Estimates from a network trained on simulations:

We ran ML-r2SCAN with HSE06 band edges on a hydrogen interstitial in monoclinic InAl7N8 (Cm) (Δμ at the growth limit of lowest defect ΔH_f) (remark: further charges may be stable) and found that its energy of formation for net charge +1 with the electron chemical potential at the VBM is -0.63 eV.